ZrNb [Cmcm], (113) surface | an ML model of the study of adsorption in HSE06 (starting from r2SCAN's structures) | ΔE_O* (HSE06) -3.15 eV
eta-carbide-type Ti4Ir2O (100) | ML-DFT-r2SCAN | adsorption energy E_ads of O at the r2SCAN level -2.90 eV
CaLa2O6 (11-21) [#191] | an ML model of the study of adsorption in HSE06 (starting from r2SCAN's structures) | ΔE_O* (HSE06) 2.18 eV
Pb2TiO6 (110) [#60] | an ML model of the study of adsorption in HSE06+D4 (starting from r2SCAN's structures) | E_ads(H) from HSE06+D4 -2.40 eV
Ir3Si (100) [#223] | an ML model of the study of adsorption in HSE06+D4 (starting from r2SCAN's structures) | E_ads(O) from HSE06+D4 0.21 eV
ordered BaLaHgTe0.75Se2.25 (11-21) [#174] | an ML model of the study of adsorption in HSE06+D4 (starting from r2SCAN+rVV10's structures) | E_ads(O) from HSE06+D4 -0.17 eV
La5Y (100) [#123] | ML-RPBE | H adsorption energy (RPBE) -0.68 eV
Pd2Cu3Ga [Cm], (20-1) surface | ML-RPBE | H adsorption energy (RPBE) -0.15 eV
CoIrGe2 [P21/c], (012) surface | an ML model of the study of adsorption in HSE06+D4 (starting from r2SCAN+rVV10's structures) | ΔE_ads(CO) at the HSE06-D4 level -2.14 eV
Ta4MoGe5Sb5 (100) [#69] | ML-RPBE | H adsorption energy (RPBE) -0.33 eV
Y2ZrGe2 (101) [#127] | ML-RPBE | OH adsorption energy (RPBE) -2.31 eV
Ti5Co4Ag [P4/mmm], (001) surface | ML-DFT-r2SCAN | adsorption energy E_ads of O at the r2SCAN level -2.88 eV
CaCuP2 (112) [#63] | an ML model of the study of adsorption in HSE06+D4 (starting from r2SCAN's structures) | E_ads(H) from HSE06+D4 -0.32 eV
CoSiGe [F-43m], (111) surface | ML-RPBE | OH adsorption energy (RPBE) -0.42 eV
Sm2Ho2SnSiO (100) [#12] | ML-DFT-r2SCAN | r2SCAN-calculated adsorption energy E_ads for COOH -2.53 eV
Ir2TiGe [Fm-3m], (110) surface | ML-DFT-r2SCAN | adsorption energy E_ads of O at the r2SCAN level -0.99 eV
CaGa2As2 (10-12) [#194] | an ML model of the study of adsorption in HSE06+D4 (starting from r2SCAN's structures) | E_ads(H) from HSE06+D4 -0.22 eV
Ac2SnTe (100) [#141] | an ML model of the study of adsorption in HSE06 (starting from r2SCAN's structures) | ΔE_ads(CO) at the HSE06 level -0.69 eV
LiAg3 (112) [#139] | an ML model of the study of adsorption in HSE06+D4 (starting from r2SCAN's structures) | ΔE_ads(OH) at the HSE06-D4 level -0.51 eV
Al2BC2 (001) [#139] | an ML model of the study of adsorption in HSE06 (starting from r2SCAN's structures) | ΔE_ads(CO) at the HSE06 level -0.87 eV
Ni2Ir (150) [#63] | ML-RPBE | CO adsorption energy (RPBE) -1.87 eV
Hf8Al3Ge9Rh4 (01-15) [#166] | ML-RPBE | CO adsorption energy (RPBE) -1.59 eV
Ta2Be17 [R-3m], (0001) surface | ML-RPBE | S adsorption energy (RPBE) -2.79 eV
TaAl7V24C16 (021) [#35] | ML-RPBE | S adsorption energy (RPBE) -2.52 eV
PdFe3Pt2 [P-3m1], (0001) surface | an ML model of the study of adsorption in HSE06+D4 (starting from r2SCAN's structures) | E_ads(S) from HSE06+D4 -1.04 eV
Nb2Au3 (110) [#71] | an ML model of the study of adsorption in HSE06+D4 (starting from r2SCAN's structures) | E_ads(H) from HSE06+D4 -0.81 eV
RhBO3 (10-14) [#167] | ML-DFT-r2SCAN | adsorption energy E_ads of F at the r2SCAN level 0.14 eV
Sc7NbB24O48 (10-1) [#1] | ML-RPBE | O adsorption energy (RPBE) 0.08 eV
Zr9Ti3V6CrFe (110) [#1] | ML-RPBE | H adsorption energy (RPBE) -0.92 eV
tantalum disulphide (20-21) [#187] | ML-BEEF-vdW, on RPBE's structures | O adsorption energy (BEEF-vdW) 0.00 eV
ThTa2Ga24Si5C (130) [#8] | ML-DFT-r2SCAN | adsorption energy E_ads of O at the r2SCAN level -1.38 eV
ZrScB2 (001) [#38] | ML-RPBE | O adsorption energy (RPBE) -2.66 eV